Crystal  Space group  Theory  K0 [GPa]
F4GeK2  Pmmn  ML-DFT (r2SCAN)  22.9
AgAl2Ta3  P4/mmm  ML-DFT (r2SCAN)  163
Mg8PdZn3  P2  ML-DFT (r2SCAN)  55
Li5O6Re  P-1  ML-DFT (r2SCAN)  85
F4Sn  P6_3/m  ML-r²SCAN+U+rVV10  35.7
RbScSe3Zn  Fmm2  ML-r²SCAN+rVV10  33.6
GaNbRhRu  I-4m2  ML-DFT (r2SCAN)  239
BrDyMoO4  C2/m  ML-DFT (r2SCAN)  70